Surrogate-model predictions for possibly hypothetical materials (not calculations):

Calculations on the (114) surface of HfCo2Ga5 [I4/mmm] with ML-r2SCAN yield an E_vac − EF of 4.54 eV. With ML-r²SCAN+rVV10, we obtain for amorphous Ge42Al40Zr18 oxide (remark: a learned potential made the glass) an elastic modulus of 108 GPa. Calculations on LiCuAl₂Te₄ [I4̄, no. 82] with ML-r²SCAN+rVV10 yield a mean κ_lat at 300 K with no phonon–isotope scattering (r2SCAN phonon BTE) of 7.8 W/(m·K). With ML-r²SCAN+U, we obtain for Li₂TlCrF₈ [Cmmm, no. 65] (300 K) a lattice thermal conductivity κ_pure of isotopically pure material of 2.83 W/(m·K). With ML-r²SCAN+rVV10, we obtain for monolayer HfS2 on Re(0001) an unrelaxed work of separation W_sep of 1.43 J m-2. With ML-r²SCAN+rVV10 with HSE06 band edges, we obtain for the cubic rubidium fluoride (100)/orthorhombic SrGd₂O₄(100) heterojunction (remark: 4f levels left out) a valence band offset Ev(RbF) − Ev(SrGd₂O₄) of -3.20 eV. Calculations on a (101̄0) slab of dihafnium silicide (Hf₂Si) [P6̄2m, no. 189] with ML-r2SCAN yield an E_vac − EF of 3.83 eV. Calculations on Mg₄Ta₂O₉ [P1, no. 1] with ML-r2SCAN yield a shear modulus of elasticity of 85 GPa. Calculations on Cs₃NaAu₃ [C2/m, no. 12] with ML-r2SCAN yield a shear modulus of elasticity of 6.2 GPa. With ML-r²SCAN+rVV10, we obtain for the (211) W₃Mg surface [Pm3̄n, no. 223] a surface energy σ of 3.02 J m-2. With ML-r2SCAN, we obtain for Hf₆OsTe₂ [P6̄2m, no. 189] a plasma frequency of 3.35 eV. With ML-r2SCAN, we obtain for CsRbTlAlTe₄ [Cc, no. 9] an estimated Eg of 1.15 eV. With ML-r2SCAN, we obtain for SrAgSeF [P4/nmm, no. 129] an average linear thermal expansion coefficient at 300 K of 20.8 ×10⁻⁶ K⁻¹. With ML-HSE06, we obtain for the (112̄0) LiSr₃NpO₆ surface [R3̄c, no. 167] (from the bulk band edges) a VBM depth below vacuum of 3.56 eV. With ML-r2SCAN, we obtain for NaHoF4 [C2/c] a shear modulus of elasticity of 37.7 GPa. With ML-r²SCAN+rVV10, we obtain for CuAl₃Bi₂Te₂ [P3̄m1, no. 164] an effective hole mass of 0.45 m₀.